Properties predicted by machine learning (not simulated directly).

When the (11-22) surface plane of PbPaUS6 (space group P-31c) (from the bulk band edges) is calculated with ML-r²SCAN+rVV10, the ionization energy is 5.8 eV.

We ran ML-r²SCAN+rVV10 on the (130) surface plane of Er4HgS2 (space group Cmcm) and found that its surface energy σ is 1.1 J/m².

When P41212 SiO2(001) grown on P3121 Te(10-10) is calculated with ML-r²SCAN+rVV10 (remark: this method failed a lab check), the separation work is 0.8 J/m².

When the (010) surface plane of K4FeTe3 (space group C2/m) (from the bulk band edges) is calculated with ML-r²SCAN+rVV10, the ionization energy is 3.3 eV.

When I4/mmm Rb2CaH4(001) on Fm-3m ZrO2(111) is calculated with ML-r²SCAN+rVV10 with HSE06 band edges, the valence-band offset (Rb2CaH4 minus ZrO2) is 2.0 eV.

When Pr8SeS3O24 (space group C2/c) is calculated with ML-DFT-r2SCAN, the ε_inf is 3.7.

We ran ML-DFT-HSE06 on PbAgAsS3 (space group P213) and found that its estimated band gap is 2.6 eV.

When the TaAl3/c-BN(001) interface is calculated with ML-r²SCAN with HSE06 band edges (remark: this method failed a lab check), the n-SBH is 3.0 eV.